{"compound": "Gd2Mn2Si2C", "space_group": "C2/m, no. 12", "system": "(312) facet", "method": "ML-RPBE", "RPBE ΔE_ads(*N) [eV]": -1.01}
{"compound": "Hf2V2N3", "space_group": "C2/m, no. 12", "system": "(111) facet", "method": "ML-RPBE", "RPBE adsorption energy of CH3 [eV]": 0.16}
{"compound": "SrAl", "space_group": "R-3m", "system": "(0001) surface", "method": "ML-RPBE", "RPBE ΔE_ads(*N) [eV]": -0.82}
{"compound": "Ba3P2Te6", "space_group": "R-3c, no. 167", "system": "(11-23) facet", "method": "ML-DFT-r2SCAN", "hydrogen adsorption energy calculated with the r²SCAN functional [eV]": 0.30}
{"compound": "La15Hf6Si4N15O20", "space_group": "R3, no. 146", "system": "(10-11) facet", "method": "an ML model of the study of adsorption in HSE06 (starting from r²SCAN's structures)", "adsorption energy E_ads of H at the HSE06 level [eV]": -0.56}
{"compound": "BeSeO4", "space_group": "I-4, no. 82", "system": "(100) facet", "method": "an ML model of the study of adsorption in HSE06 (starting from r²SCAN's structures)", "adsorption energy E_ads of H at the HSE06 level [eV]": 0.14}
{"compound": "RbCd3V3O11", "space_group": "P21/c, no. 14", "system": "(111) facet", "method": "ML-RPBE", "RPBE ΔE_ads(*H) [eV]": -0.27}
{"compound": "Hf6Zn7", "space_group": "R-3m, no. 166", "system": "(0001) facet", "method": "ML-DFT-r2SCAN", "nitrogen adsorption energy calculated with the r²SCAN functional [eV]": -2.84}